Surrogate-model predictions

We ran ML-HSE06 on a nearest-neighbor pair of the O vacancy and substitutional C on the O sublattice in rutile GeO2 and found that its energy lowering upon pairing, C_O(+6) + v_O(+2) → C_O–v_O(+8) is -2.94 eV.

When the Sr_Hf-Te_O complex in monoclinic HfO2 is calculated with estimated HSE06, the complex binding energy, Sr_Hf(-2) + Te_O(+2) → Sr_Hf–Te_O(0) is 1.94 eV.

We ran ML-estimated HSE06 on Al on Si's site next to interstitial H in low quartz (SiO2) and found that its defect-pair binding energy for Al_Si(-1) + H_i(-1) → Al_Si–H_i(-2) is -0.9 eV.

We ran surrogate HSE06 on the Ag_Si-Ti_Si complex in beta-Si3N4 (space group P63/m) (remark: shallow levels aren't counted) and found that its -1/-2 ionization level above the VBM is 2.18 eV.

When the +1 state of interstitial N atoms in tetragonal SrTiO3 is calculated with ML-r2SCAN, the long-range migration barrier is 0.91 eV.

We ran ML-estimated HSE06 on N on Si's site next to interstitial Mn in diamond cubic Si (remark: shallow levels aren't counted) and found that its +1/0 level relative to the VBM is 0.54 eV.

We ran ML-estimated HSE06 on Sc on Ga's site next to interstitial N in beta-Ga2O3 (remark: shallow levels aren't counted) and found that its location of ε(+1/0) above the valence band edge is 2.29 eV.

We ran ML-HSE06 on C on O's site next to Ca on Hf's site in HfZrO4 (space group Pc) (an ordered alloy) and found that its binding energy, neutral complex from neutral partners is 5.07 eV.

We ran ML-r2SCAN on the +1 state of I on N moving with a neighbouring V_N in GaN (wurtzite) and found that its energy barrier for diffusion (excluding formation) is 4.49 eV.

We ran ML-estimated HSE06 on a complex of a vacant Hf site and the O vacancy in HfSiO4 (space group I41/amd) (remark: shallow levels aren't counted) and found that its location of ε(+3/+2) above the valence band edge is 0.44 eV.

We ran estimated HSE06 on Cd at a site normally held by Al as a nearest neighbour of the Hf_Al substitutional defect in wurtzite AlN and found that its binding energy (positive if they attract) (Cd_Al(-1) + Hf_Al(0) → Cd_Al–Hf_Al(-1)) is 0.23 eV.

We ran ML-estimated HSE06 on the C_Zr-Hf_Zr complex in monoclinic ZrO2 (remark: shallow levels aren't counted) and found that its (0/-2) level measured from the valence band maximum is 4.12 eV.

We ran surrogate HSE06 on the Fe_Al-I_O pair in α-Al2O3 (remark: shallow levels aren't counted) and found that its thermodynamic charge transition level (+1/0) from the valence band is 3.7 eV.

When the Sc_Si-H_i complex in 4H-SiC (space group P63mc) is calculated with ML-estimated HSE06 (remark: shallow levels aren't counted), the distance of the 0/-2 level below the conduction band is 0.52 eV.

When hafnium at an indium site next to selenium on the oxygen site in bixbyite In2O3 (space group Ia-3) is calculated with ML-predicted HSE06 (remark: shallow levels aren't counted), the depth of the +7/+5 level below the CBM is 2.27 eV.

When a nearest-neighbor pair of interstitial Be and Ti at a Mo site in molybdenite (MoS2) (space group P63/mmc) is calculated with estimated HSE06, the reaction energy gain for Ti_Mo(-2) + Be_i(+2) → Ti_Mo–Be_i(0) is 2.08 eV.